Lu4Cr2O (No. 227) | ML-r²SCAN+rVV10 | bulk modulus B0: 80 GPa
orthorhombic silver indium selenide, Se_In center | ML-HSE06 (remark: further charges may be stable) | (+1/0) CTL above the VBM: 0.41 eV
ScNb6Fe13Au (No. 65), (010) surface plane | ML-r2SCAN | specific surface energy: 2.20 J/m²
LuNb4Se8 (No. 166), (10-17) surface plane | ML-RPBE | S adsorption energy (RPBE): -0.83 eV
Mo (111)/1L MoSSe (S side down) junction | ML-r²SCAN+rVV10 with HSE06 band edges (remark: this method failed a lab check) | n-type barrier height: 0.70 eV
CuZn (110)/C-terminated WC (0001) stack | ML-r²SCAN+rVV10 (remark: this method failed a lab check) | interface separation energy: 4.28 J/m²
bilayer VNiTe4 | ML-r²SCAN+rVV10 (remark: this method failed a lab check) | separation energy per unit area: 0.391 J/m²
a-Si19.9Al17.9Sr2O43.4N16.9 | ML-r2SCAN (remark: a learned potential made the glass) | E_form: -2.44 eV per atom
Si2(CN2)N2 (No. 41), Va_Si center | ML-DD-RSH-CAM (remark: further charges may be stable) | (+1/0) CTL above the VBM: 2.68 eV
Ba2Sr2O5 (No. 5) | ML-r2SCAN | predicted energy band gap: 3.06 eV
amorphous Pt53Ti47 oxide | ML-r²SCAN with HSE06's shift (remark: a learned potential made the glass; this method failed a lab check) | predicted Tauc gap: 3.65 eV
V3Ge2 (P4/mbm) | ML-r2SCAN | average linear thermal expansion coefficient at 300 K: 10.8 ×10⁻⁶ K⁻¹
MnFe6Co (No. 12), (20-1) surface plane | ML-r2SCAN | specific surface energy: 2.48 J/m²
FeZnSn4 (I4/mcm) | ML-r2SCAN | predicted energy band gap: 0.00 eV
KAsOF4 (No. 14) | ML-r2SCAN (remark: without LO-TO splitting) | highest-frequency Γ mode without LO–TO splitting: 849 cm-1
film of SrWO4 (001) on TiCoSb (100) | ML-r²SCAN+rVV10 with HSE06 band edges | barrier height for holes going from SrWO4 to TiCoSb: -4.14 eV